Estimates for ideal, clean interfaces

| compound | theory | remark | ideal work of separation [J/m²] |
|---|---|---|---|
| TmAu (100) grown on W2B (001) | ML-r2SCAN+rVV10 | - | 3.8 |
| SrCuAs (0001) grown on InGaZnO4 (11-20) | ML-r2SCAN+rVV10 | - | 1.2 |
| PtSn (10-10) grown on LaRh (010) | ML-r2SCAN+rVV10 | - | 2.2 |
| Pm-3m ZrIr3(100) on Fm-3m Pb(110) | ML-r2SCAN+rVV10 | - | 3.1 |
| NaCl (110) grown on Cu3NbSe4 (110) | ML-r2SCAN+rVV10 | - | 0.6 |
| PtGe (001) grown on TaMoN (001) | ML-r2SCAN+rVV10 | - | 1.6 |
| I4/mmm Bi2O2Se(101) on R-3c FeBO3(10-14) | ML-r2SCAN+rVV10 | - | 0.6 |
| Nb3Au (110) grown on cubic CdS (110) | ML-r2SCAN+rVV10 | this method failed a lab check: work of separation | 2.6 |
| Li3Sb (110) grown on CeO2 (110) | ML-r2SCAN+rVV10 | - | 1.6 |
| Pm-3n Cr3Si(110) on P21/m PbTi3O7(101) | ML-r2SCAN+rVV10 | this method failed a lab check: work of separation | 1.9 |
| Pm-3m FeNi3(110) on Fm-3m NiO(100) | ML-r2SCAN+rVV10 | this method failed a lab check: work of separation | 1.2 |
| Al(001) on LaInO3(010) (orthorhombic perovskite structure) | ML-r2SCAN+rVV10 | this method failed a lab check: a work of adhesion's change between two substrates | 2.9 |
| Nb4N5 (100) grown on P (010) | ML-r2SCAN+rVV10 | this method failed a lab check: work of separation | 1 |
| P4/nmm HfSiS(001) on Pm-3m Ni3Si(110) | ML-r2SCAN+rVV10 | - | 2.3 |
| P63/mmc ZrNi3(10-10) on Fm-3m Ca(111) | ML-r2SCAN+rVV10 | - | 2.6 |
| La (001) coating on wurtzite-structured BeO (10−10) | ML-r2SCAN+rVV10 | this method failed a lab check: a work of adhesion's change between two substrates | 0.7 |